# Learned estimates of DFT results for known or invented materials (not first-principles results)

a-Fe-Si (41 at.% Si, balance Fe); ML-r²SCAN (remark: a learned potential made the glass); formation energy E_f: -0.09 eV atom⁻¹
a-Te-P (18 at.% P, balance Te); ML-r²SCAN+rVV10 (remark: a learned potential made the glass); formation energy E_f: 0.16 eV atom⁻¹
Ti2CCl2/1L-MoSi2N4 contact; ML-r²SCAN+rVV10 with HSE06 band edges (remark: this method failed a lab check); Schottky barrier Φn: 1.36 eV
LiO6VW in P21; ML-r²SCAN; static dielectric constant: 25.2